* Mg3Ni20P6 (space group Fm-3m): ML-DFT-r2SCAN S-wave velocity VS 3.11 km s⁻¹
* Fe21NTa14Ti8 (space group P4mm, no. 99): ML-DFT-r2SCAN S-wave velocity VS 2.79 km s⁻¹
* Ir9La2Si6 (space group P6/mmm, no. 191): ML-DFT-r2SCAN S-wave velocity VS 2.97 km s⁻¹
* CaMg3Ni (space group Pnma, no. 62): ML-DFT-r2SCAN S-wave velocity VS 2.84 km s⁻¹
* Al2Au18Ba5Ge3Pd12 (space group I4mm, no. 107): ML-DFT-r2SCAN S-wave velocity VS 1.47 km s⁻¹
* As2Fe9Mn7P12 (space group Amm2, no. 38): ML-DFT-r2SCAN S-wave velocity VS 3.72 km s⁻¹
* Ba4Zn3Cu8Si (space group I4/mmm): ML-DFT-r2SCAN S-wave velocity VS 1.71 km s⁻¹
* LaAu4Zn6 (space group P-6m2): ML-DFT-r2SCAN S-wave velocity VS 1.33 km s⁻¹
* Bi2TaZr8 (space group C2/m, no. 12): ML-DFT-r2SCAN S-wave velocity VS 2.04 km s⁻¹
* CuIrTiZn (space group F-43m, no. 216): ML-DFT-r2SCAN S-wave velocity VS 1.93 km s⁻¹
* F2Ir2O9Rb2Se3 (space group Cm, no. 8): ML-DFT-r2SCAN S-wave velocity VS 2.00 km s⁻¹
* O3S3Se2Sr12Te4 (space group P2_1/c, no. 14): ML-r²SCAN+rVV10 S-wave velocity VS 2.52 km s⁻¹
* MnPt6Zn (space group P4/mmm, no. 123): ML-DFT-r2SCAN S-wave velocity VS 2.17 km s⁻¹
* CuSi10W4 (space group I4/mmm, no. 139): ML-DFT-r2SCAN S-wave velocity VS 4.36 km s⁻¹
* Gd3NOS2 (space group C2/m, no. 12): ML-DFT-r2SCAN S-wave velocity VS 2.66 km s⁻¹
* HfNbAl4 (space group F-43m): ML-DFT-r2SCAN S-wave velocity VS 4.00 km s⁻¹
* CuPdPt (space group I4mm, no. 107): ML-DFT-r2SCAN S-wave velocity VS 2.10 km s⁻¹
* FeV5Zr6 (space group P-4, no. 81): ML-DFT-r2SCAN S-wave velocity VS 2.31 km s⁻¹
* AsRh2Th (space group Pna2_1, no. 33): ML-r²SCAN+rVV10 S-wave velocity VS 1.87 km s⁻¹
* La2(SO4)3 (lanthanum sulfate) (space group C2/c, no. 15): ML-r²SCAN+U S-wave velocity VS 2.66 km s⁻¹
* TaSiIrPd (space group P21/m): ML-DFT-r2SCAN S-wave velocity VS 2.62 km s⁻¹
* MgCrO4 (magnesium chromate) (space group P1, no. 1): ML-r²SCAN+rVV10 S-wave velocity VS 2.87 km s⁻¹
* Ag3Ru11Sc3Zn22 (space group Imm2, no. 44): ML-DFT-r2SCAN S-wave velocity VS 2.51 km s⁻¹
* KO2Tb (space group R-3m, no. 166): ML-r²SCAN+rVV10 S-wave velocity VS 3.05 km s⁻¹
* Au4GaS (space group F-43m, no. 216): ML-DFT-r2SCAN S-wave velocity VS 1.040 km s⁻¹
* B2Ir2La3N3 (space group I4/mmm, no. 139): ML-DFT-r2SCAN S-wave velocity VS 2.86 km s⁻¹
* Ag3Ba2IrSn4 (space group P-4m2, no. 115): ML-DFT-r2SCAN S-wave velocity VS 1.56 km s⁻¹
* Al5CuIrY (space group Imm2, no. 44): ML-DFT-r2SCAN S-wave velocity VS 3.26 km s⁻¹
* Ca2La2O5 (space group I4/mmm, no. 139): ML-DFT-r2SCAN S-wave velocity VS 2.97 km s⁻¹
* Pt9Sn2Zn (space group P4/mmm, no. 123): ML-DFT-r2SCAN S-wave velocity VS 2.03 km s⁻¹
* As3La4O2Sr2 (space group I4/mmm, no. 139): ML-r²SCAN+rVV10 S-wave velocity VS 2.53 km s⁻¹
* Co2PdS4 (space group Fd-3m, no. 227): ML-DFT-r2SCAN S-wave velocity VS 2.38 km s⁻¹